C10H6N4O4S2 in P21/c was studied in ML-r2SCAN+rVV10, where its mean electron effective mass equals 4.5 m_e.

Within ML-r2SCAN, an AlN$_{3}$Zr$_{6}$(100) slab in #11 is found to have a work function of 3.80 eV.

Within ML-r2SCAN, Co$_{2}$Ga$_{3}$Sr$_{3}$ in #12 is found to have an estimated band gap of 0.00 eV.

Within ML-r2SCAN, a GaH$_{5}$Mg(10$\bar{2}$) slab in #14 is found to have a surface energy of 0.22 J/m2.

Within ML-r2SCAN+rVV10, R-3 BaSnF6(10-10) on R-3m KErS2(0001) (remark: this method failed a lab check) is found to have a work of separation of 0.41 J/m².

an ordered Ge$_{0.5}$Si$_{0.5}$Se$_{2}$(210) slab in #23 was studied in ML-BEEF-vdW, on RPBE's structures, where its adsorption energy of O by BEEF-vdW equals 0.99 eV.

Within ML-r2SCAN+rVV10, PtSiSb in Pbca is found to have a shear modulus of 89 GPa.

The (110) surface of Ni7Rh6Pb2 in Fd-3m was studied in ML-RPBE, where its adsorption energy of N by RPBE equals -0.34 eV.